Estimates, from a fitted model

Each compound, then its ML-estimated enthalpy of formation ΔH_f [eV/atom]
IrIn -0.20
NaErCdSb2 -0.65
Cu12P4S13 -0.32
AsH3O4 (P21/c) -1.19
Y3Ge2Br17 -1.45
RbCaV2BrO9 -2.02
Li2P -0.72
Ca2MgBr4Cl2 -2.32
TeHg3 -0.07
TbTa 0.06
Cu12Sb4Se13 -0.25
FeSn4 -0.02
MnGe2 -0.07
ScTe2 -1.12
AuCl6I -0.32
Li3Se4As -0.81
Cs3Li9Y3MnH23 -0.46
Cu0.01Ag0.99Br -0.51
AlFe2 -0.21
Co2HfAu -0.39
DySe -2.08
Tc3Rh -0.13
NiWCl8 -0.96
ErNbO4 -3.46
AsHO2 -1.17
GeRu2 -0.12
Li1.27In0.73 (Fd-3m) -0.26
Nb0.916Ge0.1B1.9 -0.70
Hg2H2SeO5 -0.77
KH2NO3 -0.89
Tl2TeMo2V2O14 (Pbcn) -1.83
K4Ag11As5 -0.22